Estimated by a model fitted to DFT

baddeleyite-type HfO2, V_Hf-V_Hf complex
functional: estimated HSE06
remark: shallow levels aren't counted
location of ε(-4/-8) above the valence band edge: 2.86 eV

4H-SiC, substitutional beryllium on the silicon sublattice next to substitutional selenium on the carbon sublattice
functional: ML-estimated HSE06
remark: shallow levels aren't counted
ε(+1/0) − E_V: 0.05 eV

theta-Al2O3, S_O-Sr_Al complex
functional: ML-estimated HSE06
defect-pair binding energy for S_O(0) + Sr_Al(-1) → S_O–Sr_Al(-1): 0.22 eV

ZnTe, Ta on interstitial sites with charge 0, zinc-blende
functional: ML-predicted r2SCAN
migration enthalpy: 1.31 eV

diamond cubic Si [Fd-3m], substitutional vanadium dopant neighboring the vacancy
functional: estimated HSE06 hybrid DFT
binding energy (positive if they attract) (between neutral defects): 1.9 eV

rutile TiO2 [P42/mnm], first-neighbour pair formed by the Sc-on-Ti substitution and substitutional Cl on the O site
functional: ML-estimated HSE06
binding energy (Fermi level at the host's own trapped hole's level): 0.46 eV

wurtzite BeO, complex of B in place of one Be atom and a Cl_i interstitial
functional: surrogate HSE06
binding energy for E_F pinned at the conduction band's bottom: -0.46 eV

beta-Ga2O3 [C2/m], complex of magnesium at a gallium site and molybdenum at a gallium site
functional: ML-estimated HSE06
pair binding energy (Mg_Ga(-1) + Mo_Ga(+3) → Mg_Ga–Mo_Ga(+2)): 1.25 eV

wurtzite GaN, Hf_Ga-Mn_Ga complex
functional: surrogate HSE06
binding energy with pair and constituents neutral: 2.22 eV

zinc-blende GaAs [F-43m], complex of interstitial iron and an extra, interstitial hydrogen atom
functional: ML-estimated HSE06
remark: shallow levels aren't counted
ε(+2/+1) above the valence band maximum: 0.16 eV

GeO2 [P3121], 0 state of substitutional C on the O sublattice diffusing with a O vacancy, α-quartz
functional: surrogate r2SCAN
migration barrier: 3.07 eV

monoclinic ZrO2, beryllium atom occupying a zirconium site next to chlorine in place of one oxygen atom
functional: estimated HSE06
remark: shallow levels aren't counted
energy of the +3/+1 transition above the valence band top: 0.7 eV